Estimated by a model fitted to DFT

Fm-3m Yb(111) on P4132 Ta3Al2C(110) by ML-predicted r2SCAN+rVV10 → work of separation per unit area 2.3 J/m²
Ca4P2O(001)/SiO2(110) (I-42d) interface by ML-predicted r2SCAN+rVV10 → work of separation per unit area 1.9 J/m²
LiPb(10-11)/ThCl4(101) interface by ML-predicted r2SCAN+rVV10 (remark: this method failed a lab check: work of separation) → work of separation per unit area 0.6 J/m²
ScSe(100)/ScGe2(021) interface by ML-predicted r2SCAN+rVV10 → work of separation per unit area 1.3 J/m²
Sc(0001)/Sn-terminated Ti2SnC(0001) interface by ML-predicted r2SCAN+rVV10 (remark: this method has passed no lab check, and failed one on pairs that react) → interface separation energy 3.3 J/m²
Co(0001)/CoSi2(111) interface by ML-predicted r2SCAN+rVV10 (remark: this method has passed no lab check, and failed one on pairs that react) → interface separation energy 3.9 J/m²
Ti3AlN(100)/SrAg5(10-10) interface by ML-predicted r2SCAN+rVV10 → work of separation per unit area 2.1 J/m²
Ag(100)/Pt2B(10-10) interface by ML-predicted r2SCAN+rVV10 → work of separation per unit area 2.4 J/m²
Im-3m Li(100) on I4/m Nb5Se4(100) by ML-predicted r2SCAN+rVV10 → work of separation per unit area 1.1 J/m²
TiTc(100)/PdF4(010) interface by ML-predicted r2SCAN+rVV10 (remark: this method failed a lab check: work of separation) → work of separation per unit area 7.1 J/m²
TbTe(100)/RuO2(110) interface by ML-predicted r2SCAN+rVV10 → work of separation per unit area 2.9 J/m²
TaAs(103)/Th(110) interface by ML-predicted r2SCAN+rVV10 → work of separation per unit area 2.8 J/m²